| crystal | space group | system | method | result |
|---|---|---|---|---|
| YCe$_{3}$Na$_{4}$Se$_{8}$ | #150 | - | ML-r2SCAN meta-GGA | energy offset of the next same-spin conduction band 0.00 eV |
| magnesium orthotellurate (Mg$_{3}$TeO$_{6}$) | #14 | (010) face | ML-r2SCAN meta-GGA | mean in-plane tensile surface stress 0.13 N/m |
| CuAsO$_{2}$ | #57 | - | ML-r²SCAN+rVV10 and r²SCAN | electron polaron binding energy 79 meV |
| AgCuLa$_{2}$P$_{4}$Se$_{12}$ | #2 | - | ML-r²SCAN+rVV10 | elastic tensor component C$_{12}$ 22 GPa |